Approximate values from a learned model for known or invented materials.

- CaAgSb (Pnma), (210) surface: ML-r2SCAN ionisation energy 4.12 eV
- GaN with a B$_{0.7}$Al$_{0.3}$O$_{0.91}$N$_{0.39}$ overlayer: ML-r²SCAN with hybrid band edges (remark: a learned potential made the glass; this method failed a lab check) electron injection barrier 3.76 eV
- HfIr$_{3}$ deposited on Ge (111): ML-r2SCAN γ$_{int}$ 0.77 J m⁻²
- Be$_{2}$Te$_{3}$Zn (#44): ML-r²SCAN+rVV10 electron effective mass m* 0.38 m_0
- strontium hafnium sulfide (#62), phosphorus replacing sulfur (PS): an ML model of the study of a defect (r²SCAN+rVV10, against HSE06's band edges) (remark: further charges may be stable) defect formation energy E$_{f}$ (E$_{F}$ at midgap, most favorable chemical potentials) 1.49 eV
- Ca$_{3}$CdCl$_{6}$Ga$_{2}$O$_{2}$ (#2), (100) surface plane: ML-r2SCAN surface formation energy 0.17 J m⁻²
- amorphous Ti$_{14.6}$Nb$_{8}$Ta$_{5.1}$Al$_{4.1}$O$_{68.2}$: ML-r²SCAN+rVV10 (remark: a learned potential made the glass) dens. 4.75 g/cm^3
- CuKSe$_{3}$U (#63): ML-r2SCAN high-frequency dielectric constant ε$_{∞}$ (r2SCAN) 6.65
- amorphous La$_{27.3}$Hf$_{10.6}$O$_{62.1}$: ML-r²SCAN with HSE06's shift (remark: a learned potential made the glass; this method failed a lab check) predicted Tauc bandgap E$_{g}$ 5.18 eV
- 1L Bi$_{2}$Se$_{3}$ on a Tl (0001) electrode: ML-r²SCAN+rVV10 work of adhesion W$_{adh}$ for rigid separation 0.52 J m⁻²
- La$_{3}$Li$_{4}$O$_{18}$SrV$_{6}$ (#123): ML-r2SCAN shear modulus 106 GPa
- AlNbO (P4/nmm), (001) surface: ML-RPBE adsorption energy of atomic nitrogen at the GGA-RPBE level -0.09 eV